# Neural-network predictions for real and hypothetical materials (not simulated directly)

With ML-r2SCAN on a learned potential's paths, we obtain for Ge migration by the interstitial mechanism in TiGe (space group Pnma) (path: the easiest) an E_m of 0.42 eV.
With ML-r2SCAN on a learned potential's paths, we obtain for Pb vacancy migration in rhombohedral CaPb₂Sb₂ (space group R3̄m) (path: the easiest) an E_m of 1.02 eV.
Calculations on Lu vacancy migration in cubic LuC (space group I4̄3d) (ion charge: 3, path: the easiest) with ML-HSE06 on a learned potential's paths yield an E_m of 1.35 eV.
Calculations on Ti vacancy migration in tetragonal TiMnAl₂ (space group P4/mmm) (path: the easiest) with ML-r2SCAN+rVV10 on a learned potential's paths yield an E_m of 1.38 eV.
With ML-HSE06 on a learned potential's paths, we obtain for Ga vacancy migration in orthorhombic InGa₂N₃ (space group Cmce) (ion charge: 3, path: the easiest) an E_m of 2.23 eV.
With ML-r2SCAN on a learned potential's paths, we obtain for interstitial N diffusion in monoclinic Ba₄GaN (space group C2/m) (path: the easiest) an E_m of 0.67 eV.
With ML-HSE06 on a learned potential's paths, we obtain for interstitial F diffusion in tetragonal BaPbCu₂F₈ (space group I422) (ion charge: -1, path: the easiest) an E_m of 0.41 eV.
With ML-r2SCAN on a learned potential's paths, we obtain for Se migration by the vacancy mechanism in NbSe2 (space group P63/mmc) (path: the easiest) an E_m of 1.25 eV.